Machine-learning estimates, not calculations

formula	theory	remark	result
orthorhombic Nb2C (100)/MgCu2-type YNi2 (100) interface	ML-estimated r2SCAN+rVV10	-	work of separation per unit area 3.85 J/m^2
SiO2 (0001) (quartz structure) with a Bi (0001) overlayer	ML-estimated r2SCAN+rVV10	this method failed a lab check: a work of adhesion's change between two substrates	interface separation energy 0.22 J/m^2